Estimates, from a fitted model

# ML-estimated volume per atom [Å³ per atom]; ML-estimated formation enthalpy [eV/atom]; ML-estimated Debye temperature [K]; ML-estimated thermal conductivity [W/m·K]; ML-estimated bulk modulus [GPa]
Rb<sub>3</sub>Tl<sub>2</sub>Cl<sub>9</sub> (rubidium thallium chloride) | 29.6 -1.51 133 0.65 14
N6H3SSe2 | 13.83 0.36 214 2.3 12
Sc0.15Gd0.85FO | 13.51 -4.16 396 2.7 130
CO<sub>7</sub>TiY<sub>2</sub> | 11.72 -3.18 497 2.1 130
Ti<sub>3</sub>Al<sub>2</sub>ZnO (titanium aluminum zinc oxide) | 14.03 -1.08 526 4.5 150
Ag<sub>3</sub>As<sub>2</sub>Rb<sub>3</sub> | 30.0 -0.36 152 0.8 22
Ca2SnSe3F2 | 21.5 -2.23 254 1.4 44
Sb<sub>6</sub>Se<sub>11</sub>Si | 27.0 -0.29 173 0.63 32
Ag<sub>4</sub>FeLiO<sub>12</sub>S<sub>4</sub> (P2<sub>1</sub>/c, No. 14) | 13.62 -1.22 268 1.0 49
Si2Ag2SbH9S3N2 | 14.39 -0.30 231 0.9 20
F<sub>4</sub>FeHNa<sub>2</sub>O<sub>3</sub>P | 11.66 -2.47 392 1.3 51
RbW<sub>3</sub>I<sub>7</sub> (rubidium tungsten iodide) | 36.8 -0.48 97.0 0.8 14
Sm5P3S6O7 | 16.99 -2.65 331 1.8 90
F<sub>6</sub>H<sub>24</sub>N<sub>2</sub>TcZr<sub>8</sub> | 9.45 -1.11 436 2.5 60
BaH<sub>4</sub>O<sub>6</sub>S | 11.44 -1.75 292 1.1 34
Ca4DyY3O10 | 14.37 -3.64 488 1.8 120